Approximate values from a learned model for known or invented materials.

[ML-r2SCAN+U+rVV10] AlCl₄Cs₂F₂ in Fmmm, orthorhombic: effective hole mass = 3.3 mₑ
[ML-HSE06 + spin-orbit coupling] In0.0625Ga0.9375P/In0.1875Al0.8125P on GaAs(001) (remark: this method failed a lab check): CBM of In₀.₁₈₇₅Al₀.₈₁₂₅P relative to In₀.₀₆₂₅Ga₀.₉₃₇₅P = -0.21 eV
[ML-r2SCAN meta-GGA] Tb2Ir3B6 in Cmmm: bulk modulus = 231 GPa
[ML-r2SCAN+rVV10 with HSE06 band edges] spinel-structured ZnAl₂O₄(001) with a Zn(0001) overlayer: Schottky barrier to the conduction band = 2.36 eV
[ML-r2SCAN meta-GGA] vanadium nickel phosphide VNi₂P₃ in Pnma, orthorhombic: shear elastic modulus = 92 GPa
[ML-HSE06 hybrid DFT] BaMo4O8(PO4)2 in I-42m, interstitial H (remark: further charges may be stable): (0/-) defect level above the top of the valence band = 2.83 eV
[ML-r2SCAN+rVV10] non-crystalline Sn₀.₄₈Zn₀.₃₈W₀.₁₄O₁.₇₆ (remark: a learned potential made the glass): formation energy E_f = -1.80 eV atom⁻¹
[ML-r2SCAN meta-GGA] titanium tin carbide TiSnC₃ in Imm2, orthorhombic: plasma energy ħω_p = 2.93 eV
[ML-r2SCAN with HSE06 band edges] IrPTe in Pbca, orthorhombic, O(P) (remark: further charges may be stable): (0/-) defect level above the top of the valence band = 1.20 eV
[ML-r2SCAN meta-GGA] Ni₃B contact on AlGaSb₂(001): interface energy per unit area = 0.73 J/m²
[ML-r2SCAN meta-GGA] amorphous Ag72Y24Ti4 oxide (remark: a learned potential made the glass): energy of formation = -1.73 eV atom⁻¹
[ML-r2SCAN+rVV10] amorphous Zr51Si29Sc20 oxynitride with 50% N (remark: a learned potential made the glass): density = 4.56 g/cm3